AuLaBaSeS2 (Cmcm), selenium-site nitrogen by ML-HSE06 (remark: further charges may be stable) -> (0/−1) defect level above the top of the valence band 0.51 eV
Ti3CrRh2 (Cmmm), neutral Ti vacancy, Ti-rich by ML-r2SCAN -> formation enthalpy 2.79 eV
MoMnTeO6 (P21212), T = 300 K by ML-r²SCAN+rVV10 -> lattice thermal conductivity κ_l in the absence of isotopic disorder 2.00 W m-1 K-1
Fe2P-type Pd2Si(11-21) deposited on cubic CdS(110) by ML-r²SCAN+rVV10 (remark: this method failed a lab check) -> work of separation (WoS) 1.04 J/m^2
Mo3WVNb(001) slab (P21/m) by ML-RPBE -> surface energy σ 2.60 J/m^2
ordered Ba0.75Sr0.05Ca0.2(100) slab (P4/mmm) by ML-r2SCAN -> surface energy σ 0.34 J/m^2
In0.375Ga0.625As0.875Sb0.125–MgSe heterointerface, coherently strained to (001)-oriented InP by ML-HSE06 + SOC (remark: this method failed a lab check) -> barrier height for holes going from In0.375Ga0.625As0.875Sb0.125 to MgSe 2.00 eV
GaAuSeS (Pmmm) by ML-r2SCAN (remark: without LO-TO splitting) -> maximum zone-center phonon frequency (no LO-TO splitting) 348 cm^-1
HfNa2GeO5 (I4/mmm) by ML-r2SCAN -> estimated energy gap 4.02 eV
film of Al(001) on Nb-terminated Nb2AlC(0001) (211 MAX structure) by ML-r²SCAN+rVV10 (remark: this method failed a lab check) -> interfacial cleavage energy 4.20 J/m^2
LaP3N6 (Pa-3) by ML-r2SCAN -> high-frequency dielectric constant ε_∞ 4.96
SnHf2 (P63/mmc) by ML-r2SCAN -> unscreened plasma frequency ω_p from the r²SCAN functional 2.16 eV
Au3Cr2Ti2Zr2Ca3 (P212121), neutral chromium vacancy, Cr-rich conditions by ML-r2SCAN -> formation enthalpy 0.97 eV
Zr5Ge3(0001) slab (P63/mcm) by ML-PBEsol -> work function 3.29 eV
cubic LiBr(100)/palmierite-type Ba3P2O8(0001) heterojunction by ML-r²SCAN+rVV10 with HSE06 band edges -> barrier height for holes going from LiBr to Ba3P2O8 -0.33 eV
amorphous B77C16N7 (2.488 g/cc) by ML-r²SCAN+rVV10 (remark: a learned potential made the glass) -> formation energy relative to the pure elements 0.11 eV per atom